the junction between NaTa0.5Nb0.5O3 and NaTaO3 grown on LaAl0.5Y0.5O3(001) was studied in an ML model of a dielectric-dependent hybrid+SOC (remark: this method failed a lab check), where its valence-band edge of NaTa0.5Nb0.5O3 above that of NaTaO3 equals 0.17 eV.
Within an ML model of a dielectric-dependent hybrid+SOC, the junction between KTaO3 and SrHf0.25Ti0.75O3 grown on LSAT(001) (remark: this method failed a lab check) is found to have a valence-band edge of KTaO3 above that of SrHf0.25Ti0.75O3 of -0.23 eV.